Estimates, from a fitted model

For each compound: ML-estimated elastic constant C12 [GPa]; ML-estimated thermal conductivity [W/(m K)]
LiCuF3: 40.3 2.55
Ga3Ag3SSn2Se9: 25.9 0.55
KCl0.66Br0.34: 7.3 3.36
Ti0.08Al0.88Si0.02Ni3.02: 148 21.1
In0.97S0.03: 31.1 31.3
BaZr0.79In0.21O2.95: 96 2.99
Re0.9Rh0.1: 260 40.0
Pb0.46Nb0.54: 84 6.8